Machine-learning estimates, not calculations

## hexagonal TiB2(10-11)/A15 Cr3Si(100)
ML-r2SCAN+rVV10 results
work of interfacial separation: 4.03 J/m2

## bcc Na(110)/orthorhombic GdAlO3(100)
ML-r2SCAN+rVV10 results
remark: this method failed a lab check: work of separation
work of interfacial separation: 0.53 J/m2